| compound | symmetry | method | result |
|---|---|---|---|
| junction between In$_{0.5}$Al$_{0.5}$As$_{0.9375}$P$_{0.0625}$ and In$_{0.5625}$Al$_{0.4375}$As (substrate: Cd$_{0.125}$Mg$_{0.875}$Se(110)) | - | ML-HSE06+SOC | predicted first layer's gap 1.24 eV |
| Ti$_4$ZnBi$_2$ | I4/mcm | ML-DFT-r2SCAN | interband ε2 (1.5 eV) 22.0 |
| V$_5$Ni$_4$P$_4$ | I4/m | ML-DFT-r2SCAN | transverse sound speed 4.15 km/s |
| InZr$_3$Zn$_4$ | I4/mmm | ML-DFT-r2SCAN | reflectance (650 nm) 52.2 % |